Surrogate-model predictions for known or invented materials:

We ran ML-r2SCAN on the (20-1) surface of SrSn2 (C2/m) and found that its surface energy is 0.47 J/m².